{"compound": "RaSr2In6O12", "space_group": "P-6", "method": "ML-r²SCAN", "remark": "without LO-TO splitting", "highest zone-center phonon frequency [cm⁻¹]": 600}
{"compound": "La3YO6", "space_group": "R-3", "method": "ML-r²SCAN", "remark": "without LO-TO splitting", "highest zone-center phonon frequency [cm⁻¹]": 562}
{"compound": "PdAgSi", "space_group": "Pnma", "method": "ML-r²SCAN", "remark": "without LO-TO splitting", "highest zone-center phonon frequency [cm⁻¹]": 361}
{"compound": "Ba2CdF6", "space_group": "I4/mmm", "method": "ML-r²SCAN", "remark": "without LO-TO splitting", "highest zone-center phonon frequency [cm⁻¹]": 426}